Estimates from a network trained on simulations for materials that may not exist (not calculations):

ML-DFT-r2SCAN run on MgYIO6 in P312 finished: formation energy from the elements = -2.0 eV atom⁻¹
ML-r2SCAN+D3 run on amorphous As22Ga10Se68 (remark: a learned potential made the glass) finished: E_form = -0.1 eV atom⁻¹
ML-DFT-r2SCAN run on SrGa₂O₃Se in Imm2, orthorhombic finished: electronic dielectric constant = 3.9
ML-HSE06+SOC run on AlGaAs (Al content 81.25%)/AlGaP (Al content 18.75%) heterojunction (substrate: In₀.₃₁₂₅Al₀.₆₈₇₅P(001)) (remark: this method failed a lab check) finished: CBO (second layer − the first layer) = -0.1 eV
ML-r2SCAN with HSE06 band edges run on Ni₃B/H-terminated diamond(001) interface (remark: this method failed a lab check) finished: electron barrier height = 4.8 eV
ML-DFT-r2SCAN run on SrW2NiIr2Sn3 in Amm2 finished: formation energy from the elements = -0.2 eV atom⁻¹
ML-r2SCAN+rVV10 run on NbMoS₄ in bilayer form (remark: this method failed a lab check) finished: ideal work of separation = 0.38 J m⁻²
ML-r2SCAN+U run on Mg3(ZrO4)2·H2O in P21/c finished: m_h* = 6 m0
ML-r2SCAN+rVV10 run on amorphous Ta73Hf12Zr10Si5 oxide (remark: a learned potential made the glass) finished: E = 98 GPa
ML-HSE06+SOC run on Si0.53125Ge0.46875/Si0.3125Ge0.6875 on Si0.75Ge0.25(110) (remark: this method failed a lab check) finished: VBO (first layer − the second layer) = -0.2 eV
an ML model of a learned potential run on amorphous Si21Ge11Te41Se27 finished: mass density (ρ) = 4.1 g/cm^3
ML-r2SCAN+rVV10 run on Ni(111) on MgAl2O4(001) (spinel structure) (remark: this method failed a lab check) finished: work of separation W_sep = 1.0 J m⁻²
ML-DFT-r2SCAN run on LiSc(PO₄)F in C2/m, monoclinic finished: CBM effective mass = 4 m0
ML-r2SCAN+rVV10 with HSE06 band edges run on monolayer PdSe2 on Zn(10-10) (remark: this method failed a lab check) finished: electron barrier height = 0.8 eV
ML-DFT-PBEsol run on Y₅In₂Ga₂ in Cmce, orthorhombic finished: electron-phonon resistivity at 300 K = 135 uOhm cm
ML-DFT-HSE06 run on Na₂PdCr₂O₈ in C2/m, monoclinic finished: electronic dielectric constant = 3.8